La$_{2}$ZrIrNb$_{2}$Ga$_{2}$ (space group P$\bar{4}$m2) / ML-r2SCAN / plasma frequency: 3.3 eV
amorphous Te45Ti20Pb20Ga15 oxide / ML-r²SCAN with HSE06's shift (remark: a learned potential made the glass; this method failed a lab check) / estimated Tauc gap: 3.7 eV
Bi4As2S3 (space group P-3m1) / ML-HSE06+D3 / estimated band gap: 0.6 eV
ScZr$_{2}$C$_{3}$(111) (space group P4/nmm) / ML-r2SCAN / work function: 3.9 eV
Sr4Ti2VNiO12 (space group P21) / ML-r²SCAN+U (remark: without LO-TO splitting) / top optical phonon: 828 cm⁻¹
film of Mg on amorphous Al$_{2}$O$_{3}$, with 7 interfacial O atoms per nm² / ML-r2SCAN (remark: a learned potential made the glass) / unrelaxed work of separation: 2.9 J/m²
film of crystalline HfGaN$_{2}$ on amorphous Al$_{2}$O$_{3}$ / ML-r2SCAN (remark: a learned potential made the glass; this method failed a lab check) / effective work function: 4.0 eV
ZnP$_{2}$ (space group P2$_{1}$/c), C on the P site / an ML model of the study of a defect (r²SCAN, against HSE06's band edges) (remark: further charges may be stable) / defect's formation energy in mid-gap, under the growth that favours it: 1.8 eV
Ti$_{5}$Cu$_{2}$Ga$_{5}$ (space group R$\bar{3}$m) / ML-r2SCAN / plasma frequency: 2.3 eV
InBi on InGaAs$_{2}$ (001) / ML-r²SCAN with HSE06 band edges (remark: this method failed a lab check) / electron barrier: 0.1 eV
CaRuGe$_{3}$ (space group I4mm) / ML-r2SCAN / bulk modulus: 94 GPa
Sr2EuCu2AlO7 (space group Ima2) / ML-r2SCAN / estimated band gap: 0.2 eV